However they are worded, all statements below give machine-learned estimates of the named method's results, not calculations or measurements. Some random noise has been added.

As for Ag at an interstitial site immediately neighbouring the Fe_Hf substitutional defect in HfO2 (P21/c), the neutral-state binding energy with estimated HSE06 comes out at about 5.82 eV.
For β-gallia-type Al2O3(100) coated with In(101), with 0.21 ML of O at the boundary (remark: this method failed a lab check: a work of adhesion's change between two substrates), estimated r2SCAN+rVV10 gives the relaxed work of separation (impurity left on the energetically preferred surface) as 0.7 J/m2.
For a layer of Au(111) on a substrate of X2 oxyorthosilicate-type Y2SiO5(-111) with O impurities at 4.0e14 cm⁻² sandwiched between them (remark: not checked against measurements), the interfacial work of separation (both surfaces relaxed, impurity retained by the one that binds it more strongly) expected from estimated r2SCAN is 0.6 J/m².
Density functional theory with estimated HSE06 puts the binding energy (energy released when two neutral defects form a neutral pair) for the nearest-neighbour pair of a single F atom replacing O and Mo at an interstitial site in quartz-type GeO2 at -0.25 eV.
Turning to the La(111)-on-Ti2N(101) (anti-rutile structure) interface carrying 11.4 Cl atoms per square nanometre (remark: not checked against measurements), the estimated r2SCAN film-substrate work of separation (including relaxation, with the impurity remaining on the surface where it is more stable) amounts to about 0.7 J/m2.
The predicted bulk-to-interface transfer energy (dopant energy at the best interface site minus that in the semiconductor) for interstitial Ag at the Ni3B/SiGe(110) interface (remark: an idealized interface), using estimated r2SCAN, is -2.66 eV.
Evaluating the relaxed work of adhesion for rock salt-type TaN(110) coated with W(110), with Cr impurities at 7.3e14 cm⁻² at the boundary (remark: not checked against measurements) with estimated r2SCAN gives 5.35 J/m2.
If estimated HSE06 is used for As at a site normally held by N immediately neighbouring the Hf_i defect in wurtzite AlN, the resulting binding energy (cost of moving the two defects far apart, all species neutral) is about 0.89 eV.
Here the segregation energy (negative when the best interface site is more stable than a site inside the semiconductor) for Hf at an interstitial site at the Rh2Si/Si(110) interface (remark: an idealized interface) is given by estimated r2SCAN as -2.9 eV.
The defect-pair binding energy that estimated HSE06 assigns to the nearest-neighbour configuration of Be at a site normally held by N and a single Fe interstitial in Si2N2O (remark: all defects neutral) is about 5.2 eV.
The entry for Ag(111) on molybdenum disilicide-type WSi2(001) with 12.2 atoms/nm² of F trapped beneath the film (remark: not checked against measurements) records the estimated r2SCAN separation energy per unit area (after relaxation, impurity kept on the side that minimizes the energy) as about 0.4 J/m².
Result for Au(111)/Sr-ended orthorhombic perovskite-type SrHfO3(101) with an amount of Cl equivalent to 1.06 ML between film and substrate (remark: not checked against measurements), estimated r2SCAN level, work of separation: 0.8 J/m2.
For a system consisting of a vacancy on the Ti sublattice immediately neighbouring Sc at a site normally held by Ti in TiO2 (I41/amd), the estimated HSE06 pair dissociation energy (energy needed to split the neutral pair into isolated neutral defects) is -1.5 eV.
Here the neutral-pair binding energy for the Bi-on-Se substitution paired with the B interstitial at nearest-neighbour distance in ZnSe is given by estimated HSE06 as 2.6 eV.
The energy of segregation (dopant at the optimal interface site minus dopant in the semiconductor) that estimated r2SCAN assigns to substitutional P on the Si site at the boundary between Si(001) and a film of RhSn2 (remark: an idealized interface) is -1.1 eV.
The estimated r2SCAN value of the work of separation after relaxation for the Cu(001)/TaN(001) (rock salt structure) boundary decorated with 2.1e14 Mn atoms per square centimetre (remark: not checked against measurements) is 2.52 J/m².
If estimated r2SCAN is used for substitutional P where PdGa meets Si(001) (remark: an idealized interface), the resulting dopant segregation energy (best interface site relative to the semiconductor interior, negative if the interface is preferred) is -0.9 eV.
